Approximate values: calculated results with some random noise added.

Entry for the TiS3 monolayer/Ti3C2Cl2 interface: approximate r2SCAN+rVV10 W_ad (unrelaxed) = about 0.50 J/m2.
Based on approximate DFT-r2SCAN, the W_sep (unrelaxed) for AlNi on top of a-ZrO2 (remark: a learned potential made the glass) is estimated at 1.62 J/m2.
If approximate DFT-r2SCAN is used for crystalline Ti3Zn on amorphous ZrO2 (remark: a learned potential made the glass), the resulting W_sep (unrelaxed) is 4.71 J/m2.
Applied to the ZrS3 monolayer/Ni (111) interface (remark: the sheet didn't stay whole), approximate r2SCAN+rVV10 gives the W_ad (unrelaxed) as about 2.35 J/m2.
